{"compound": "SrGeTeO6 (11-20) (P312)/BeTe (110) (F-43m) junction", "method": "ML-r2SCAN+rVV10 with HSE06 band edges", "conduction band offset ΔEc (positive if lower in the substrate) [eV]": -0.89}
{"compound": "Sr2NI (0001) (R-3m)/SiS2 (100) (Ibam) junction", "method": "ML-r2SCAN+rVV10 with HSE06 band edges", "conduction band offset ΔEc (positive if lower in the substrate) [eV]": -0.08}
{"compound": "SrTe (100) (Fm-3m)/NiBr2 (0001) (R-3m) junction", "method": "ML-r2SCAN+rVV10 with HSE06 band edges", "conduction band offset ΔEc (positive if lower in the substrate) [eV]": 1.12}
{"compound": "HfSe3 (10-1) (P21/m)/CdZnTe2 (100) (P-4m2) [zincblende (110)] junction, fit 3", "method": "ML-r2SCAN+rVV10 with HSE06 band edges", "conduction band offset ΔEc (positive if lower in the substrate) [eV]": -0.50}
{"compound": "RuSe2 (100) (Pa-3)/Ge (100) (Fd-3m) junction, fit 4", "method": "ML-r2SCAN+rVV10 with HSE06 band edges", "conduction band offset ΔEc (positive if lower in the substrate) [eV]": -0.73}
{"compound": "Ar (111) (Fm-3m)/MoTe2 (0001) (P63/mmc) junction", "method": "ML-r2SCAN+rVV10 with HSE06 band edges", "conduction band offset ΔEc (positive if lower in the substrate) [eV]": 3.32}
{"compound": "Pa-3 ZnSe2(100) on Fm-3m CaO(100)", "method": "ML-r2SCAN+rVV10 with HSE06 band edges", "conduction band offset ΔEc (positive if lower in the substrate) [eV]": -3.43}
{"compound": "SnSe (100) (Pnma)/ZrO2 (111) (Fm-3m) junction", "method": "ML-r2SCAN+rVV10 with HSE06 band edges", "conduction band offset ΔEc (positive if lower in the substrate) [eV]": -0.76}
{"compound": "CuAlO2 (01-12) (R-3m)/TiO2 (100) (P42/mnm) junction", "method": "ML-r2SCAN+rVV10 with HSE06 band edges", "conduction band offset ΔEc (positive if lower in the substrate) [eV]": 1.99}
{"compound": "AgLaOS (001) (P4/nmm)/BaTiO3 (110) (P4mm) junction", "method": "ML-r2SCAN+rVV10 with HSE06 band edges", "conduction band offset ΔEc (positive if lower in the substrate) [eV]": 1.08}
{"compound": "CuCl (110) (F-43m)/VFeSb (110) (F-43m) junction", "method": "ML-r2SCAN+rVV10 with HSE06 band edges", "conduction band offset ΔEc (positive if lower in the substrate) [eV]": 0.39}
{"compound": "BaZrO3 (100) (Pm-3m)/BN (110) (F-43m) junction", "method": "ML-r2SCAN+rVV10 with HSE06 band edges", "conduction band offset ΔEc (positive if lower in the substrate) [eV]": -1.59}